Surrogate-model predictions for possibly hypothetical materials (not first-principles results):

Cu2La2O5 (space group Pna2_1); ML-r2SCAN (remark: without LO-TO splitting); highest optical phonon frequency at Γ 610 1/cm
La(BrO3)3 (space group I4/m); ML-r2SCAN (remark: without LO-TO splitting); highest optical phonon frequency at Γ 879 1/cm
ScAl(BO3)2 (space group R-3); ML-r2SCAN (remark: without LO-TO splitting); highest optical phonon frequency at Γ 1251 1/cm
Bi4O11Pr2Zr (space group Cc); ML-r2SCAN (remark: without LO-TO splitting); highest optical phonon frequency at Γ 677 1/cm
BiIn31N32 (space group Pm-3m); ML-r2SCAN (remark: without LO-TO splitting); highest optical phonon frequency at Γ 546 1/cm
PbBiZrNbO7 (space group P41); ML-r2SCAN (remark: without LO-TO splitting); highest optical phonon frequency at Γ 834 1/cm
Bi2O7Si2 (space group P2_1); ML-r2SCAN (remark: without LO-TO splitting); highest optical phonon frequency at Γ 1055 1/cm
FeInBr6 (space group P-31c); ML-r2SCAN+U+rVV10 (remark: without LO-TO splitting); highest optical phonon frequency at Γ 246 1/cm
Au2CdS3SiTe (space group Cm); ML-r2SCAN (remark: without LO-TO splitting); highest optical phonon frequency at Γ 491 1/cm
Mg3Pd18Ti2 (space group C2/m); ML-r2SCAN (remark: without LO-TO splitting); highest optical phonon frequency at Γ 265 1/cm
GdH2LiO (space group Pnma); ML-r2SCANh (remark: without LO-TO splitting); highest optical phonon frequency at Γ 1326 1/cm
Ac2Zr2O7 (space group Fd-3m); ML-HSE06 (remark: without LO-TO splitting); highest optical phonon frequency at Γ 741 1/cm